Estimates, from a fitted model

For each compound: ML-estimated elastic stiffness constant C13 [GPa]; ML-estimated bulk modulus [gigapascals]; ML-estimated Debye temperature Θ_D [K]; ML-estimated shear modulus [gigapascals]
SiTe2Pd: 39 46 197 20.5
Na7P3S2O15: 32 48 444 24.9
ZrMn3Sb6GeO22: 90 140 475 71
FeB2F9: 13 19 346 18.1
HoBrO (P4/nmm, no. 129): 21 47 236 28.9
KP3: 10 14 234 9.0
Ti0.3Sn0.7O1.97 (P6/mmm, no. 191): 150 200 600 103
Ti0.85Ni0.15B1.97: 100 230 1070 216
Ta3CaBrCl3F25: 7.7 11 166 6.8
Mg0.94Mn0.06O2H2: 10 42 570 36.3
AlVS4: 17 24 272 14.2